compound, method, remark, valence offset (film less substrate) [eV]
rhombohedral NaHoS₂(101̄4)/cubic ScNiBi(100) stack, ML-r²SCAN+rVV10 with HSE06 band edges, 4f levels left out, -2.93
orthorhombic SrN₆(011)/cubic RbBr(100) stack, ML-r²SCAN+rVV10 with HSE06 band edges, -, 0.24
rhombohedral KSmS₂(101̄4)/TiO₂(110) (P4₂/mnm) stack, ML-r²SCAN+rVV10 with HSE06 band edges, 4f levels left out, 1.87
PbFCl-type NdSF(001)/cubic AlAs(100) stack, ML-r²SCAN+rVV10 with HSE06 band edges, 4f levels left out, -1.95
I-43m Li3NbO4(100) on P42/mnm GeO2(110), ML-r²SCAN+rVV10 with HSE06 band edges, -, 0.32
"P21/c La2Si2O7(001) on P213 FeSi(100), fit 3", ML-r²SCAN+rVV10 with HSE06 band edges, -, -3.10
"cubic GaP(100)/tetragonal AlInAs₂(001) [zincblende (100)] stack, lattice match 3", ML-r²SCAN+rVV10 with HSE06 band edges, -, 0.00
"tetragonal ZnCN₂(110)/cubic ZnS(100) stack, lattice match 2", ML-r²SCAN+rVV10 with HSE06 band edges, -, -0.73
"rhombohedral RbLuS₂(0001)/cubic BeSe(111)A stack, lattice match 2", ML-r²SCAN+rVV10 with HSE06 band edges, -, 2.62
monoclinic LuNbO₄(221̄)/rhombohedral GeTe(112̄0) stack, ML-r²SCAN+rVV10 with HSE06 band edges, -, -3.98
"cubic CaS(100)/cubic SrS(100) stack, lattice match 2", ML-r²SCAN+rVV10 with HSE06 band edges, -, 0.05
tetragonal PbF₄(001)/TiO₂(110) (P4₂/mnm) stack, ML-r²SCAN+rVV10 with HSE06 band edges, -, -2.51
hexagonal PbI₂(0001) [4H polytype]/cubic K₂PtCl₆(111) stack, ML-r²SCAN+rVV10 with HSE06 band edges, -, 1.12
monoclinic SrAl₄O₇(001)/cubic SrZrO₃(100) stack, ML-r²SCAN+rVV10 with HSE06 band edges, -, -0.28
B1 KF(100)/tetragonal Ba₃TiS₅(001) stack, ML-r²SCAN+rVV10 with HSE06 band edges, -, -4.91
tetragonal GeO₂(110)/tetragonal MnO₂(100) stack, ML-r²SCAN+rVV10 with HSE06 band edges, -, -0.39
Cmm2 V2MoO8(010) on Pnma SrZnO2(001), ML-r²SCAN+rVV10 with HSE06 band edges, -, -0.19
hexagonal Al₅C₃N(0001)/SiC(110) (F4̄3m) stack, ML-r²SCAN+rVV10 with HSE06 band edges, -, 0.10
B2 TlCl(110)/tetragonal AgGaS₂(101) stack, ML-r²SCAN+rVV10 with HSE06 band edges, -, -0.71
trigonal Nd₂O₂Se(0001)/trigonal Ge₂As₂Te₅(0001) stack, ML-r²SCAN+rVV10 with HSE06 band edges, 4f levels left out, -0.23
rhombohedral Th₃N₄(0001)/tetragonal CuInSe₂(110) stack, ML-r²SCAN+rVV10 with HSE06 band edges, -, -0.23
Pna21 BeSiN2(010) on Fd-3m MgAl2O4(110), ML-r²SCAN+rVV10 with HSE06 band edges, -, 1.40
tetragonal ZnGeP₂(110)/t-ZrO₂(100) stack, ML-r²SCAN+rVV10 with HSE06 band edges, -, 3.55
rhombohedral NaBiO₃(0001)/rhombohedral RbNdS₂(0001) stack, ML-r²SCAN+rVV10 with HSE06 band edges, 4f levels left out, -2.33
tetragonal Ba₄Sb₂O(001)/cubic ZnTe(100) stack, ML-r²SCAN+rVV10 with HSE06 band edges, -, 0.53
I41/amd ScPO4(110) on P63/mmc WS2(0001), ML-r²SCAN+rVV10 with HSE06 band edges, -, -3.99
hexagonal ZnO(101̄0)/orthorhombic Sr₂PdO₃(001) stack, ML-r²SCAN+rVV10 with HSE06 band edges, -, -0.89
"orthorhombic LiB₃O₅(100)/columbite-type CaNb₂O₆(100) stack, lattice match 4", ML-r²SCAN+rVV10 with HSE06 band edges, -, -1.83
NaCl-type NaI(100)/rhombohedral Bi₂Te₂S(0001) stack, ML-r²SCAN+rVV10 with HSE06 band edges, -, -0.79
tetragonal K₂MgH₄(001)/tetragonal BaS₃(101) stack, ML-r²SCAN+rVV10 with HSE06 band edges, -, -0.02
hexagonal MgTe(112̄0)/cubic InAs(100) stack, ML-r²SCAN+rVV10 with HSE06 band edges, -, -0.92
ilmenite-type CaSnO₃(101̄4)/tetragonal Zn₃P₂(001) stack, ML-r²SCAN+rVV10 with HSE06 band edges, -, -3.82